Estimated by a model fitted to DFT

[surrogate r2SCAN+rVV10] TiGe2(010) grown on NaBr(100) (remark: this method failed a lab check: work of separation): interfacial work of separation = 0.32 J m-2
[surrogate r2SCAN+rVV10] LuPd(111) grown on Sc2Si2O7(010) (remark: this method failed a lab check: work of separation): interfacial work of separation = 2.1 J m-2
[surrogate r2SCAN+rVV10] Re(0001) grown on InP(111)B (remark: this method failed a lab check: work of separation): interfacial work of separation = 3.34 J m-2
[surrogate r2SCAN+rVV10] SnF3(100) grown on TiNiSn(110): interfacial work of separation = 0.94 J m-2
[surrogate r2SCAN+rVV10] YAg(100) grown on Ba3SnO(110): interfacial work of separation = 1.04 J m-2
[surrogate r2SCAN+rVV10] TaGe2(10-10) grown on MgCu2(100): interfacial work of separation = 2.72 J m-2
[surrogate r2SCAN+rVV10] P63/mmc Hf(0001) on P4/mmm CuAu(101): interfacial work of separation = 3.91 J m-2
[surrogate r2SCAN+rVV10] Sr3SnO(100) grown on Ba3GeO(010) (remark: this method failed a lab check: work of separation): interfacial work of separation = 0.99 J m-2
[surrogate r2SCAN+rVV10] PtSb(10-10) grown on Os(10-11): interfacial work of separation = 2.86 J m-2
[surrogate r2SCAN+rVV10] Nb2B3(010) grown on MoGe2(001): interfacial work of separation = 4.19 J m-2
[surrogate r2SCAN+rVV10] BeSe(100) grown on TbN(100): interfacial work of separation = 1.86 J m-2
[surrogate r2SCAN+rVV10] PaN(111) grown on InGaO3(0001) (remark: this method failed a lab check: work of separation): interfacial work of separation = 4.54 J m-2